{"compound": "ZnGeAsN", "space_group": "Cc", "method": "ML-r2SCAN", "largest harvesting figure [GPa]": 1.09}
{"compound": "Bi3WO6(AlO3)", "space_group": "P63", "method": "ML-r2SCAN", "largest harvesting figure [GPa]": 6.47}
{"compound": "HgCd4Se5", "space_group": "R3m", "method": "ML-r²SCAN+rVV10 and r²SCAN", "largest harvesting figure [GPa]": 0.89}
{"compound": "Pt2O2(SO4)", "space_group": "P21212", "method": "ML-r²SCAN+rVV10 and r²SCAN", "largest harvesting figure [GPa]": 0.39}